Estimates for ideal, clean interfaces

When I4/mmm Li2CN2(100) on P42/mnm SnO2(110) is calculated with ML-predicted r2SCAN+rVV10, the work of separation is 1.17 J/m².